# Values estimated by a neural network

| compound | symmetry | system | method | result |
|---|---|---|---|---|
| orthorhombic Ba2Pt5Ni5 | Pmmm, orthorhombic | V(Ni)[0] defect | ML-r2SCAN meta-GGA | net magnetic moment of the vacancy supercell relative to the pristine supercell -0.423 μ_B |
| tetragonal CuBiSrS4 | I-4, tetragonal | at 300 K | ML-r2SCAN meta-GGA | isochoric heat capacity per unit volume 1.57 MJ/(m³ K) |
| Ca2Rh4AuSn3 | P-4m2 | - | ML-r2SCAN meta-GGA | ε″ (interband, 0.5 eV) 70 |
| tetragonal ZrNi9Al2 | P4/mmm, tetragonal | - | ML-r2SCAN meta-GGA | spectral width of the indefinite-permittivity range 0.000 eV |